Surrogate-model predictions

Formula & Functional & Remark & Work of separation [J/m²] \\
\hline
P63/mmc PtSb(10-11) on P63/mmc Ta4AlC3(0001) & ML-r2SCAN+rVV10 & - & 3.58 \\
Ti(0001) on CoSi(110) (FeSi structure) & ML-r2SCAN+rVV10 & this method has passed no lab check, and failed one on pairs that react & 4.25 \\
I41/amd NbBO4(110) on P4mm BaTiO3(210) & ML-r2SCAN+rVV10 & - & 1.11 \\
trigonal SrMg2N2(0001) on tetragonal CuGaS2(101) & ML-r2SCAN+rVV10 & - & 1.14 \\
trigonal Se(10-10) on hexagonal perovskite Ba5Ta4O15(0001) & ML-r2SCAN+rVV10 & - & 0.39 \\
hexagonal AlB2(10-12) on tetragonal AlInAs2(001) [zincblende (100)] & ML-r2SCAN+rVV10 & this method failed a lab check: work of separation & 1.62 \\
I41/amd Sn(101) on I41/amd YPO4(100) & ML-r2SCAN+rVV10 & this method failed a lab check: work of separation & 0.46 \\
rhombohedral Sb(0001) on trigonal SrZn2As2(0001) & ML-r2SCAN+rVV10 & this method failed a lab check: work of separation & 0.68 \\
Fm-3m SrTe(100) on F-43m YPtSb(100) & ML-r2SCAN+rVV10 & - & 1.26 \\
I41md NbAs(101) on P-3m1 Ho2O2Se(0001) & ML-r2SCAN+rVV10 & this method failed a lab check: work of separation & 1.34 \\
rock-salt KI(110) on rhombohedral KPrS2(10-14) & ML-r2SCAN+rVV10 & - & 0.29 \\
tetragonal HfSiS(001) on tetragonal NiF2(100) & ML-r2SCAN+rVV10 & this method failed a lab check: work of separation & 0.43 \\
cubic Fe3O4(100) on PbFCl-type LaSF(001) & ML-r2SCAN+rVV10 & this method failed a lab check: work of separation & 1.1 \\
P-31c Ti6O(0001) on Fd-3m YIr2(111) & ML-r2SCAN+rVV10 & - & 4.33 \\
Pnnm InS(010) on R-3m NaErS2(10-11) & ML-r2SCAN+rVV10 & - & 0.78 \\
Fm-3m Yb(110) on Pm-3m TiTc(110) & ML-r2SCAN+rVV10 & - & 2.07 \\
trigonal Ti2O(10-10) on rhombohedral KPrS2(10-14) & ML-r2SCAN+rVV10 & this method failed a lab check: work of separation & 1.54 \\
cubic LuRh2(111) on cubic MgSe2(100) & ML-r2SCAN+rVV10 & this method failed a lab check: work of separation & 3.04 \\
hexagonal ZrB2(0001) on rhombohedral Sb(0001) & ML-r2SCAN+rVV10 & - & 2 \\
Li(110) bonded to BeAl2O4(100) & ML-r2SCAN+rVV10 & this method failed a lab check: a work of adhesion's change between two substrates & 2.08 \\
cubic LaB6(111) on rhombohedral NaNO3(0001) & ML-r2SCAN+rVV10 & this method failed a lab check: work of separation & 0.49 \\
Cmcm TiSi2(010) on I4/mcm Ta5Ge3(110) & ML-r2SCAN+rVV10 & - & 4.12 \\
CuPd(110) bonded to Sr-ended SrSnO3(010) & ML-r2SCAN+rVV10 & this method failed a lab check: a work of adhesion's change between two substrates & 1 \\
F-43m NbFeSb(110) on R-3c TeO3(11-20) & ML-r2SCAN+rVV10 & - & 4.15 \\